A machine-learned model estimated all of the following values to approximate the stated functional; they are not calculations or measurements. Some random noise has been added.

According to surrogate HSE06, the binding energy of the complex (> 0 is attractive) for neutral defects for the (As_S + Be_Mo) complex in 2H-molybdenum disulfide equals 0.34 eV.
In the surrogate HSE06 description of the Co_Sc–Ge_Sc pair in cubic scandium oxide, the binding energy (positive if they attract) (between neutral defects) is 0.6 eV.
This section concerns a bromine–silver defect pair (Br_O–Ag_i) in MgO (Fm-3m), whose binding energy Eb for neutral defects (positive = bound) in surrogate HSE06 is -0.2 eV.
Property: complex binding energy (neutral defects, positive if bound); system: Fe on Si's site next to Re on Si's site in ZrSiO4 (I41/amd); surrogate HSE06 value: 1.36 eV.
For Ge on Al's site next to interstitial Na in zinc-blende AlAs (F-43m), the surrogate HSE06 binding energy (positive if they attract) (between neutral defects) is 0.3 eV.
With surrogate HSE06, the pairing energy (positive if bound) for neutral pair from neutral constituents for P on the O site complexed with the vanadium interstitial in alpha-alumina (R-3c) is 5.6 eV.
According to surrogate HSE06, the binding energy for neutral pair from neutral constituents (positive = bound) for a nearest-neighbor Sc(Ce)–Fe(i) pair in ceria (CeO2) equals 1.83 eV.
The entry for the (C_O + Sc_Ce) complex in fluorite CeO2 records the surrogate HSE06 binding energy (neutral pair from neutral constituents, energy cost of separating the pair) as -0.32 eV.
For the nickel-titanium pair (Niᵢ–Tiᵢ) in hafnia (Pca2₁), the surrogate HSE06 E_bind (isolated defects minus complex) for neutral pair from neutral constituents is 0.72 eV.
Surrogate HSE06 pair binding energy (positive if bound) for neutral pair from neutral constituents for a nearest-neighbor Y$_\text{Ti}$–Zn$_\text{i}$ pair in rutile titanium dioxide (No. 136): about 3.8 eV.
Using surrogate HSE06, we find that the E<sub>b</sub> (neutral pair from neutral constituents, energy cost of separating the pair) for a pair made of arsenic replacing zinc and molybdenum replacing zinc (As<sub>Zn</sub>–Mo<sub>Zn</sub>) in zinc-blende ZnS is 2.0 eV.
Surrogate HSE06 puts the association energy (neutral defects, isolated defects minus complex) for a C dopant on an O site complexed with a Fe interstitial in cubic scandium oxide at 4.9 eV.
